Surrogate-model predictions

We ran ML-estimated HSE on As on Si's site next to Hf on Si's site in α-quartz SiO2 [P3221] and found that its binding energy (positive if they attract) (between neutral defects) is 0.35 eV.

We ran estimated HSE on As on In's site next to Sb on In's site in zinc-blende InP [F-43m] and found that its binding energy (positive if they attract) (As_In(+1) + Sb_In(+1) → As_In–Sb_In(+2)) is 0.3 eV.

When a Mo atom occupying a Zr lattice site adjacent to a B atom occupying a Zr lattice site (Mo_Zr–B_Zr) in zircon-type ZrSiO4 is calculated with ML-estimated HSE (remark: shallow levels aren't counted), the transition level above valence band (+1/0) is 3.05 eV.

When a Fe atom occupying a Cd lattice site adjacent to a Cu atom occupying a Cd lattice site (Fe_Cd–Cu_Cd) in CdTe is calculated with estimated HSE (remark: shallow levels aren't counted), the transition level above valence band (+1/0) is 0.1 eV.

When C on In's site next to Zr on In's site in bixbyite In2O3 [Ia-3] is calculated with surrogate HSE, the binding energy (positive if they attract) (C_In(+1) + Zr_In(+1) + e⁻ → C_In–Zr_In(+1)) is 0.2 eV.

We ran ML-HSE on interstitial N adjacent to a F atom occupying an O lattice site (N_i–F_O) in ZnO (remark: shallow levels aren't counted) and found that its transition level above valence band (+2/+1) is 0.36 eV.

When Si on Ga's site next to interstitial Na in wurtzite GaN [P63mc] is calculated with ML-HSE, the binding energy (positive if they attract) (Si_Ga(+1) + Na_i(+1) → Si_Ga–Na_i(+2)) is -0.49 eV.

When Co migration by the interstitial mechanism in Al2O3 [R-3c] (corundum, charge +2) is calculated with estimated HSE, the migration barrier is 3.08 eV.

We ran ML-estimated HSE on a P atom occupying a C lattice site adjacent to a La atom occupying a C lattice site (P_C–La_C) in 4H-SiC and found that its binding energy (positive if they attract) (La_C(0) + P_C(+1) → La_C–P_C(+1)) is 0.2 eV.

When C on Al's site next to interstitial N in wurtzite AlN [P63mc] is calculated with ML-HSE (remark: shallow levels aren't counted), the transition level below conduction band (+2/+1) is 4.35 eV.

When a vacancy on the O sublattice adjacent to a W atom occupying a Ce lattice site (V_O–W_Ce) in ceria (CeO2) is calculated with surrogate HSE, the binding energy (positive if they attract) (W_Ce(-2) + v_O(0) → W_Ce–v_O(-2)) is 0.75 eV.

We ran surrogate HSE on a N atom occupying an As lattice site adjacent to a Ca atom occupying an Al lattice site (N_As–Ca_Al) in AlAs and found that its binding energy (positive if they attract) (between neutral defects) is 0.87 eV.